# Neural-network predictions for materials that may not exist (not calculations)

Calculations on tetragonal KMg12O10F5 (P4/mmm) with ML-r2SCAN yield a valence-band hole effective mass of 2.40 m₀.
Calculations on tetragonal CuAg2Au5 (I4/mmm) with ML-r2SCAN yield a Drude plasma energy ħΩ_p of 7.89 eV.